## Ni2Si(100)/bcc W(110) junction
ML-r²SCAN+rVV10 results
work function of Ni2Si minus that of W: -0.38 eV

## TiNi5B2 [#71]
ML-DFT-r2SCAN results
transverse elastic wave velocity v_t: 3.85 km s⁻¹

## Li6Gd14Lu7I7O32 [#123]
ML-DFT-r2SCAN results
polaronic binding energy of a conduction electron: 167 meV

## Ca2ZnIr4Si3 [#189]
ML-DFT-r2SCAN results
transverse elastic wave velocity v_t: 2.44 km s⁻¹

## YbAl4SnSe8 [Cccm]
ML-r²SCAN+rVV10 and r²SCAN results
mean LO phonon frequency ω_LO: 20.3 meV

## Ti29Zn2Ni5Os21W7 [P4/mmm]
ML-DFT-r2SCAN results
Q_LSP (−ε′/ε″) at 633 nm: 0.00

## PbFeRh2O6 [C2/c]
ML-DFT-HSE06 results
predicted lowest direct bandgap: 0.84 eV

## Hf6C5 [#12]
ML-DFT-r2SCAN results
minimum unscreened plasma energy over polarizations: 3.35 eV

## CdMg3O4 [#47]
ML-DFT-r2SCAN results
predicted volume deformation potential of the minimum direct band gap: -5.49 eV

## AgMgCr2O8 [#12]
ML-DFT-r2SCAN results
maximum local spin magnetic moment μ_spin within a sphere: 0.46 Bohr magnetons

## HfB2(10-11)/TlF3(010)
ML-r²SCAN+rVV10 with HSE06 band edges results
remark: this method failed a lab check
Schottky barrier to the valence band: 3.80 eV

## AlV2GaW4S16 [Cmm2]
ML-r²SCAN+rVV10 results
bulk modulus B: 36 GPa

## La5Ir4Cu [#123]
ML-DFT-r2SCAN results
minimum plasma frequency: 2.71 eV

## La2RuGa2 [#12]
ML-DFT-r2SCAN results
mass density: 7.20 g cm⁻³

## NaCuNpTe3 [#63]
ML-r²SCAN+rVV10 shifted to the HSE06 gap results
direct absorption edge (α = 1 μm⁻¹): 1.32 eV

## SrPt6Ga12 [#166]
ML-DFT-r2SCAN results
ε_2 at 633 nm: 29.9

## LiSbF6 [#225]
ML-DFT-r2SCAN results
predicted minimum vertical band gap in the presence of SOC: 6.26 eV

## NpBr3Cl [#156]
ML-r²SCAN+rVV10 shifted to the HSE06 gap results
predicted onset–gap separation (E_onset − E_gap): 0.110 eV

## Ba2Cu2S3 [#12]
ML-DFT-r2SCAN results
elastic tensor component C66: 18.6 GPa

## NaCrCu2Hg2Se6 [#221]
ML-DFT-r2SCAN results
elastic modulus (E): 53 GPa

## Ag5TeO5 [#12]
ML-DFT-r2SCAN results
mean atomic volume: 14.8 Å³ per atom

## LaCaGa4 [Immm]
ML-DFT-r2SCAN results
reflectance at the dip minimum: 40.7 %

## BiMg2O4 [#227]
ML-DFT-r2SCAN results
predicted band gap including spin-orbit coupling: 0.01 eV

## PdRh3Te6 [#146]
ML-DFT-r2SCAN results
absorptive part of the interband relative permittivity at 5 eV: 6.02